Properties predicted by machine learning for materials that may not exist (not calculations).

Ti3TaC4 (#139), neutral vacancy on the carbon sublattice, C-rich conditions by ML-r²SCAN → ΔEf 0.6 eV
film of Y2BiO2 (001) (I4/mmm) on PbS (100) (Fm-3m) by ML-r2SCAN+rVV10 with HSE06 band edges (remark: this method failed a lab check) → n-type barrier height -0.2 eV